Values estimated by a neural network for real and hypothetical materials (not calculations):

With ML-r2SCAN with HSE06's shift, we obtain for amorphous Nb48Al28Cu24 oxide (remark: a learned potential made the glass; this method failed a lab check) a predicted optical band gap Eg from the Tauc plot of 4.03 eV.

With ML-r2SCAN with HSE06's shift, we obtain for amorphous Ni50Zr50 oxide (remark: a learned potential made the glass; this method failed a lab check) a predicted optical band gap Eg from the Tauc plot of 4.61 eV.

Calculations on amorphous (Bi2O3)0.493(TiO2)0.463(SrO)0.045 with ML-r2SCAN with HSE06's shift (remark: a learned potential made the glass; this method failed a lab check) yield a predicted optical band gap Eg from the Tauc plot of 3.45 eV.

Calculations on glassy Hf$_{0.81}$Zr$_{0.1}$Lu$_{0.09}$O$_{1.623}$N$_{0.221}$ with ML-r2SCAN with HSE06's shift (remark: a learned potential made the glass; this method failed a lab check) yield a predicted optical band gap Eg from the Tauc plot of 4.18 eV.

With ML-r2SCAN with HSE06's shift, we obtain for amorphous Al67Y33 oxynitride with 29% N (remark: a learned potential made the glass; this method failed a lab check) a predicted optical band gap Eg from the Tauc plot of 4.32 eV.

With ML-r2SCAN with HSE06's shift, we obtain for amorphous Al2O3–HfO2–BaO (65.3 mol% Al2O3, 24.8 mol% HfO2, 9.9 mol% BaO) (remark: a learned potential made the glass; this method failed a lab check) a predicted optical band gap Eg from the Tauc plot of 5.90 eV.

With ML-r2SCAN with HSE06's shift, we obtain for amorphous Ca0.51Si0.49O0.64N0.57 (remark: a learned potential made the glass; this method failed a lab check) a predicted optical band gap Eg from the Tauc plot of 4.50 eV.

Calculations on amorphous (SiO2)0.631(MgO)0.299(Y2O3)0.07 with ML-r2SCAN with HSE06's shift (remark: a learned potential made the glass; this method failed a lab check) yield a predicted optical band gap Eg from the Tauc plot of 6.42 eV.

With ML-r2SCAN with HSE06's shift, we obtain for amorphous (TiO2)0.688(WO3)0.237(Bi2O3)0.075 (remark: a learned potential made the glass; this method failed a lab check) a predicted optical band gap Eg from the Tauc plot of 3.85 eV.

With ML-r2SCAN with HSE06's shift, we obtain for amorphous Al0.66Te0.34O0.85N0.55 (remark: a learned potential made the glass; this method failed a lab check) a predicted optical band gap Eg from the Tauc plot of 3.26 eV.

With ML-r2SCAN with HSE06's shift, we obtain for amorphous Zr43Bi38Ni19 oxide (remark: a learned potential made the glass; this method failed a lab check) a predicted optical band gap Eg from the Tauc plot of 3.60 eV.

Calculations on amorphous Ge16As14Se70 (at.%) with ML-r2SCAN with HSE06's shift (remark: a learned potential made the glass; this method failed a lab check) yield a predicted optical band gap Eg from the Tauc plot of 1.74 eV.

With ML-r2SCAN with HSE06's shift, we obtain for amorphous Si57Zr24Al19 oxynitride with 38% N (remark: a learned potential made the glass; this method failed a lab check) a predicted optical band gap Eg from the Tauc plot of 3.91 eV.

Calculations on amorphous (SiO2)0.707(B2O3)0.105(BaO)0.188 with ML-r2SCAN with HSE06's shift (remark: a learned potential made the glass; this method failed a lab check) yield a predicted optical band gap Eg from the Tauc plot of 6.62 eV.

Calculations on amorphous (SrO)0.71(TiO2)0.29 with ML-r2SCAN with HSE06's shift (remark: a learned potential made the glass; this method failed a lab check) yield a predicted optical band gap Eg from the Tauc plot of 4.61 eV.

With ML-r2SCAN with HSE06's shift, we obtain for amorphous Ga49Al32B19 oxide (remark: a learned potential made the glass; this method failed a lab check) a predicted optical band gap Eg from the Tauc plot of 4.26 eV.